According to ML-r2SCAN, hexagonal Ta$_3$GeRu$_2$ in P6$_3$/mmc has a lightness (L*) of 80.5.
At the ML-r2SCAN level, tetragonal SrLa$_2$Ni in P4mm shows a lightness (L*) of 81.0.
According to ML-r²SCAN+rVV10, Bi2Ga2Se in R-3m has a lightness (L*) of 77.6.
According to ML-r2SCAN, La2LuSiNi2Sn2 in I4/mmm has a lightness (L*) of 74.1.
At the ML-r2SCAN level, rhombohedral Y$_2$AuZn$_{16}$ in R3m shows a lightness (L*) of 80.5.
At the ML-r2SCAN level, hexagonal Hf$_4$C$_3$S in P6$_3$/mmc shows a lightness (L*) of 72.0.
According to ML-r2SCAN, cubic CrRuNiZn in F$\bar{4}$3m has a lightness (L*) of 82.0.
At the ML-r2SCAN level, Zr3Zn3Ga3Ag4Ge3Ir2 in P4/mmm shows a lightness (L*) of 77.4.